# Learned estimates of DFT results (not calculations)

ML-r2SCAN run on tetragonal PdSrSe (space group I4/mmm) finished: shear modulus = 23.7 GPa
ML-r2SCAN run on a-SiO₂/(Ac,Dy)Ox/a-HfO₂ (Ac:Dy = 75:25 in the interlayer) (remark: a learned potential made the glass; this method failed a lab check; the HfO2 is largely crystalline) finished: threshold shift = -0.550 V
ML-r²SCAN+rVV10 run on Sc4SnTe7 (space group P-3m1), (11-20) surface finished: surface energy = 0.61 J/m²
ML-r²SCAN+rVV10 with HSE06 band edges run on film of I4₁/amd ZrSiO₄(110) on Fd3̄m ZnGa₂O₄(111) finished: valence offset (film less substrate) = -1.85 eV
ML-HSE06 with spin–orbit coupling run on Zn0.75Mg0.25Se/In0.25Al0.5Ga0.25As0.0625P0.9375 on GaAs(001) (remark: this method failed a lab check) finished: electron barrier from the first layer into the second = -0.01 eV
ML-HSE06 run on tetragonal silicon disulfide (space group I4̄2d), Al_Si (remark: further charges may be stable) finished: transition level above valence band (0/-1) = 0.65 eV
ML-r2SCAN run on trigonal Th₂N₂Te (space group P3̄m1), at 300 K finished: isotopically pure lattice thermal conductivity = 13.2 W/(m K)
ML-r2SCAN run on cubic InZr₆Sb (space group Pm3̄), V_Sb×, Sb-rich finished: defect formation energy = 4.53 eV